A fitted model's guesses:

Crystal; Space group; System; Method; Ionization energy [eV]
trigonal InAlP2; P3m1; (20-23) surface; ML-r2SCAN; 5.64